crystal  space group  case  theory  remark  result
hexagonal Zn(10-10)/tetragonal HfO2(001) interface, coincidence cell 2  -  -  ML-r2SCAN+rVV10  this method failed a lab check  W_sep 0.5 J m-2
monoclinic ReMg2N3(001) surface  C2/c  -  ML-r²SCAN  -  E_surf 1.3 J m-2
hexagonal CuAlO2(10-10)/rhombohedral InF3(10-11), coincidence cell 2  -  -  ML-r2SCAN+rVV10 with HSE06 band edges  -  valence band offset ΔEv (positive if lower in InF3) 4.7 eV
orthorhombic PdSe2(001)/cubic MgIn2S4(100)  -  -  ML-r2SCAN+rVV10 with HSE06 band edges  -  valence band offset ΔEv (positive if lower in MgIn2S4) 2.1 eV
orthorhombic GaB3N4  Cmcm  -  ML-DD-RSH-CAM with spin-orbit coupling  -  estimated E_gap 5.1 eV
monoclinic Al3Zn2Ba2(001) surface  C2/m  -  ML-r²SCAN  -  work function Φ 2.5 eV
NbS/α-Ga2O3(0001) Schottky junction  -  -  ML-r2SCAN with HSE06 band edges  this method failed a lab check  n-type Schottky barrier height 1.1 eV
cubic CdS(110)/tetragonal Cu2ZnGeS4(001)  -  -  ML-r2SCAN+rVV10 with HSE06 band edges  -  valence band offset ΔEv (positive if lower in Cu2ZnGeS4) -1.2 eV
CsAlF4·2H2O  C2/c  -  ML-r²SCAN  -  hole effective mass 16 m0
NbP  P63/mmc  (10-11) surface  ML-r²SCAN  -  work function Φ 3.8 eV
amorphous Ge57Al27B16 oxide  -  -  ML-r2SCAN+rVV10  a learned potential made the glass  dens. 3.4 g/cm^3
tetragonal GaGe2Si4As  I-4  -  ML-r²SCAN  -  r2SCAN electronic dielectric constant 13